Machine-learning estimates, not calculations

Within surrogate r2SCAN+rVV10, ErAs(100) [Fm3̄m] on ZrPtGe(101) [Pnma] is found to have an ideal work of separation (W_sep) of 1.9 J/m2.
Within surrogate r2SCAN+rVV10, Os(0001) [P6₃/mmc] on CaZnF₄(001) [I4₁/a] (remark: this method failed a lab check: work of separation) is found to have an ideal work of separation (W_sep) of 0.87 J/m2.